Values estimated by a neural network for known or invented materials

We ran ML-r²SCAN+rVV10 on Ca2SnO4(010) deposited on BaO(100) (remark: this method failed a lab check) and found that its work of separation (WoS) is 1.28 J m-2.

We ran ML-r2SCAN on the (211) facet of Hf3Sc (Pm-3n) and found that its work function φ is 3.51 eV.

When non-crystalline tin hafnium gallium indium oxide (Hf/(Sn+Hf+Ga+In) = 0.18, Ga/(Sn+Hf+Ga+In) = 0.15, In/(Sn+Hf+Ga+In) = 0.05) is calculated with ML-r²SCAN+rVV10 (remark: a learned potential made the glass), the modulus of elasticity is 132 GPa.

When Ga2Nb2NiO11Zn2 (Pbcn) is calculated with ML-r2SCAN, the α_V/3 at 300 K is 6.6 ppm/K.

We ran ML-r²SCAN+rVV10 on non-crystalline boron silicon tin oxide (Si/(B+Si+Sn) = 0.28, Sn/(B+Si+Sn) = 0.24) (remark: a learned potential made the glass) and found that its per-atom formation energy is -2.40 eV atom⁻¹.

We ran ML-HSE06+D3 on MnNa2O6W (P-31c) and found that its estimated electronic band gap is 3.67 eV.

We ran ML-HSE06 on Be4GeMg2N8PbSi (P-1) and found that its estimated electronic band gap is 3.07 eV.

We ran ML-r²SCAN+rVV10 on Y2SiO5(11-1) deposited on cubic CsPbBr3(100) (remark: this method failed a lab check) and found that its work of separation (WoS) is 0.85 J m-2.

When YMgNi (C2/m) is calculated with ML-r2SCAN (remark: without LO-TO splitting), the highest phonon wavenumber at q = 0 (without LO–TO splitting) is 251 cm^-1.

When Ge7Sn with a La0.8P0.2O1.7 overlayer is calculated with ML-r²SCAN with hybrid band edges (remark: a learned potential made the glass; this method failed a lab check), the conduction band discontinuity (La0.8P0.2O1.7 relative to Ge7Sn) is 3.62 eV.

When Ba0.5Pb0.5HfO3/SrHfO3 on PbZrO3(001) is calculated with an ML model of a dielectric-dependent hybrid+SOC (remark: this method failed a lab check), the valence-band offset (Ba0.5Pb0.5HfO3 minus SrHfO3) is 0.85 eV.

We ran ML-r2SCAN on the (11-20) surface of Ge3P4 (P63/m) and found that its IP is 5.31 eV.